A fitted model's guesses:

WIrSi (Pnma) by ML-r2SCAN -> shear wave velocity 2.8 km s⁻¹
Y3Co2In4 intermetallic (P-6, #174) by ML-r2SCAN -> shear wave velocity 2.5 km s⁻¹
Ag2ZnSiSe2S2 (C2, #5) by ML-r2SCAN -> shear wave velocity 1.9 km s⁻¹
Ca2RuAgN (calcium ruthenium silver nitride) (P4/mmm, #123) by ML-r2SCAN -> shear wave velocity 2.9 km s⁻¹
wurtzite-derived Zn3MoN4 by ML-r2SCAN -> shear wave velocity 3.3 km s⁻¹
Y4Zr6Sc2Ga9Au3 (Pmmn, #59) by ML-r2SCAN -> shear wave velocity 2.7 km s⁻¹
Ti6IrP2 (P-62m) by ML-r2SCAN -> shear wave velocity 3.6 km s⁻¹
Na4SbAs2P (P2/m, #10) by ML-r²SCAN+rVV10 -> shear wave velocity 2.3 km s⁻¹